Neural-network predictions for known or invented materials (not simulated directly).

Calculations on ScIn₅Ge₁₀Se₆S₆ in P6₃cm, #185 with ML-r2SCAN+rVV10 yield an average electron effective mass of 0.53 m_0.
With an ML model of the study of a defect (r2SCAN, against HSE06's band edges), we obtain for Sn on Ti's site in Sc2TiO5 in Cmc21 (remark: further charges may be stable) a defect formation energy at mid-gap under the most favorable growth conditions of 0.34 eV.
Calculations on amorphous Ba68Ge32 oxide with ML-r2SCAN+rVV10 (remark: a learned potential made the glass) yield an E of 44.1 GPa.
Calculations on GdNi₃O₆ in P2₁/c, #14 with ML-r2SCAN+U yield a shear modulus G of 77 GPa.
With ML-r2SCAN with HSE06 band edges, we obtain for the TaRu/InAlP₂(110) interface (remark: this method failed a lab check) a Schottky barrier to the conduction band of 1.01 eV.
With ML-DFT-r2SCAN, we obtain for a (021) slab of SnNb₃O₈ in Pmmm, #47 a surface energy of 0.61 J/m².
With ML-r2SCAN+rVV10 with HSE06 band edges, we obtain for the TiN(001)/Y₂SiO₅(001) (X2 oxyorthosilicate structure) interface a Schottky barrier to the conduction band of 2.25 eV.
Calculations on amorphous TeTaTiLaOx (Te:Ta:Ti:La = 69:19:6:6) with ML-DFT-r2SCAN (remark: a learned potential made the glass) yield a predicted energy gap including band tails of 2.56 eV.
Calculations on a (001) slab of Ca₂Zn₅Si₃ in P4mm, #99 with ML-DFT-r2SCAN yield an E_ad of F using r²SCAN of -2.34 eV.
With ML-r2SCAN on a learned potential's paths, we obtain for S migration by the interstitial mechanism in CdAlSbS in Pna21 (path: the easiest) an E_m of 0.69 eV.
With ML-r2SCAN+rVV10 with HSE06 band edges, we obtain for Hf₂Ge(211) (I4/mcm) on top of As₂Te₃(001) (C2/m) (remark: this method failed a lab check) a Schottky barrier to the conduction band of 0.18 eV.
With ML-DFT-r2SCAN, we obtain for the HfSiO₄–crystalline NbTaN₂ interface (remark: a learned potential made the glass) an unrelaxed W_sep of 0.75 J/m².